Surrogate-model predictions

Compound  Symmetry  System  Method  Remark  Result
wurtzite AlN  P63mc  As on Al's site next to As on N's site  estimated HSE06  shallow levels aren't counted  (+2/+1) level measured from the valence band maximum 3.03 eV
α-Al2O3  R-3c  one Ge atom in place of a host Al atom paired with Sn occupying one Al site at nearest-neighbour distance  estimated HSE06  shallow levels aren't counted  depth of the +2/0 level below the CBM 3.12 eV
4H-silicon carbide  -  complex formed by a Ge atom occupying a C lattice site and a vanadium atom occupying a Si lattice site  estimated HSE06  -  binding energy of the complex ((Ge_C-vanadium_Si)^+ from Ge_C^0 + vanadium_Si^+, > 0 is attractive) 0.78 eV
zinc-blende GaAs  -  Si on Ga's site next to interstitial O  ML-estimated HSE06  -  binding energy (positive if they attract) (Fermi level at the conduction band's bottom) 0.32 eV